{"compound": "Pd₅V", "space_group": "Cmmm, no. 65", "system": "(110) face", "method": "ML-DFT (r2SCAN)", "γ_surf [J m⁻²]": 1.83}